Rough figures, taken from calculations and perturbed at random

At the approximate HSE level, the (V_{O}–Si_{Hf}) defect complex in o-hafnia (space group Pca2_1) shows a transition level ε(-/2-) measured from the VBM of 4.5 eV.
According to approximate HSE, the (Mn_{Ga}–Al_{Ga}) defect complex in GaN (gallium nitride) has a pair binding energy for Al_{Ga}[0] + Mn_{Ga}[2+] ⇌ (Al_{Ga}–Mn_{Ga})[2+] (energy cost of separating the pair) of 0.36 eV.
At the approximate HSE level, the (W_{Hf}–F_{O}) defect complex in monoclinic HfZrO4 (HZO) (space group Pc) (modeled as an ordered alloy) (remark: some electrons of F_O–W_Hf(-5) may be the host's own; F_O–W_Hf(-5) may not be converged; some electrons of W_Hf(-6) may be the host's own; W_Hf(-6) may not be converged; the host may rearrange around W_Hf(-6)) shows a pair binding energy for E_F at the CBM (energy cost of separating the pair) of 1.1 eV.
At the approximate HSE level, migration of the sodium interstitial in corundum aluminum oxide (1+ charge state) shows a migration energy barrier E_m parallel to the (0 0 1) plane of 1.95 eV.